Estimated by a model fitted to DFT

## NaHF2(01-12) (R-3m) on top of PbBr2(001) (Pnma)
ML-r²SCAN+rVV10 results
ideal work of separation: 0.28 J m-2

## Pt(110) (Fm-3m) on top of ZrGe(001) (Pnma)
ML-r²SCAN+rVV10 results
ideal work of separation: 4.21 J m-2

## LaNi2(110) (Fd-3m) on top of Pd3Sn(111) (Pm-3m)
ML-r²SCAN+rVV10 results
ideal work of separation: 2.92 J m-2

## Ti3Al(10-10) (P63/mmc) on top of CaMg2Sb2(10-11) (P-3m1)
ML-r²SCAN+rVV10 results
remark: this method failed a lab check: work of separation
ideal work of separation: 1.66 J m-2

## HfTe2(0001) (P-3m1) on top of LaInO3(110) (Pnma)
ML-r²SCAN+rVV10 results
remark: this method failed a lab check: work of separation
ideal work of separation: 0.37 J m-2

## InGaAs2(001) (P-4m2) [zincblende (100)] on top of Cu3TaSe4(100) (P-43m)
ML-r²SCAN+rVV10 results
ideal work of separation: 0.91 J m-2

## Ni(001)/W-terminated W2B(001) interface
ML-r²SCAN+rVV10 results
remark: this method has passed no lab check, and failed one on pairs that react
ideal work of separation: 5.29 J m-2

## RbAlF4(001) (P4/mbm) on top of BeS(100) (F-43m)
ML-r²SCAN+rVV10 results
ideal work of separation: 0.15 J m-2

## KZnF3(110) (Pm-3m) on top of BaZrN2(001) (P4/nmm)
ML-r²SCAN+rVV10 results
ideal work of separation: 0.69 J m-2

## Zn(0001) (P63/mmc) on top of YGe(111) (Cmcm)
ML-r²SCAN+rVV10 results
ideal work of separation: 1.52 J m-2

## Pm-3m TlBr(110) on F-43m GaP(110)
ML-r²SCAN+rVV10 results
ideal work of separation: 0.68 J m-2

## CuAl(11-2) (C2/m) on top of LaYO3(001) (Pnma)
ML-r²SCAN+rVV10 results
remark: this method failed a lab check: work of separation
ideal work of separation: 1.81 J m-2